{"formula": "Sr5Ta4O15", "sg": "P-3m1", "xc": "ML-r²SCAN shifted to the HSE06 gap", "direct absorption edge (α = 1 μm⁻¹) [eV]": 5.02}